Estimates for ideal, clean interfaces

| crystal | theory | remark | work of separation [J/m²] |
|---|---|---|---|
| hexagonal SrAgP (10-10) covered by cubic LuIr2 (111) | estimated r2SCAN+rVV10 | this method failed a lab check: work of separation | 2.27 |
| hexagonal Tb (10-10) covered by tetragonal Co2B (211) | estimated r2SCAN+rVV10 | - | 4 |
| hexagonal MgB2 (10-10) covered by rhombohedral Ti8C5 (01-15) | estimated r2SCAN+rVV10 | - | 5.03 |
| tetragonal Cu2HgSiTe4 (001) covered by cubic CoSi (100) | estimated r2SCAN+rVV10 | this method failed a lab check: work of separation | 1.51 |
| tetragonal AgLaOS (102) covered by cubic Na (100) | estimated r2SCAN+rVV10 | this method failed a lab check: work of separation | 0.77 |
| cubic YH2 (110) covered by hexagonal AlTi4N3 (0001) | estimated r2SCAN+rVV10 | - | 2 |
| orthorhombic Na2PtO2 (001) covered by tetragonal CaHCl (001) | estimated r2SCAN+rVV10 | - | 0.24 |
| trigonal AgScSe2 (10-10) covered by rhombohedral PdCoO2 (01-12) | estimated r2SCAN+rVV10 | this method failed a lab check: work of separation | 1.22 |
| rhombohedral Al4C3 (0001) covered by hexagonal SrIn2P2 (0001) | estimated r2SCAN+rVV10 | - | 0.78 |
| cubic YAg (110) covered by TiSi2 (021) [Cmcm] | estimated r2SCAN+rVV10 | - | 2.81 |
| Cmcm ZrSi(010) on R-3m RbSmO2(10-14) | estimated r2SCAN+rVV10 | this method failed a lab check: work of separation | 1.05 |
| InSe (0001) [P-6m2] covered by tetragonal Mo5Si3 (100) | estimated r2SCAN+rVV10 | this method failed a lab check: work of separation | 1.62 |
| cubic InP (110) covered by monoclinic Cu6Sn5 (100) | estimated r2SCAN+rVV10 | this method failed a lab check: work of separation | 1.3 |
| tetragonal Sr2Nb5O9 (001) covered by tetragonal NbPd3 (001) | estimated r2SCAN+rVV10 | - | 1.92 |
| R3m MoS2(0001) on Fm-3m SrSe(100) | estimated r2SCAN+rVV10 | - | 0.32 |
| cubic RbHgF3 (110) covered by cubic Au (100) | estimated r2SCAN+rVV10 | this method failed a lab check: work of separation | 0.97 |
| hexagonal WSe2 (0001) covered by cubic Ac (100) | estimated r2SCAN+rVV10 | this method failed a lab check: work of separation | 0.99 |
| Cmcm TiSi2(021) on Fd-3m YIr2(110) | estimated r2SCAN+rVV10 | - | 4.51 |
| rhombohedral CdCl2 (0001) covered by cubic PtAl (111) | estimated r2SCAN+rVV10 | this method failed a lab check: work of separation | 0.41 |
| orthorhombic GdGaO3 (100) covered by rhombohedral RbTmO2 (10-14) | estimated r2SCAN+rVV10 | - | 1.42 |
| cubic LaAlO3 (110) covered by orthorhombic Pd3B (001) | estimated r2SCAN+rVV10 | this method failed a lab check: work of separation | 1.72 |
| tetragonal Zr9S2 (001) covered by tetragonal ZrH2 (112) | estimated r2SCAN+rVV10 | - | 2.75 |
| tetragonal CoF2 (100) covered by cubic Ca3PN (110) | estimated r2SCAN+rVV10 | - | 1.08 |
| rhombohedral RbLuS2 (10-14) covered by tetragonal TaRu (101) | estimated r2SCAN+rVV10 | this method failed a lab check: work of separation | 1.43 |